Neural-network predictions.

formula  theory  electron barrier [eV]
Os(0001) on Hf-ended SrHfO3(010) (orthorhombic perovskite structure)  ML-r²SCAN+rVV10 with HSE06 band edges  2.73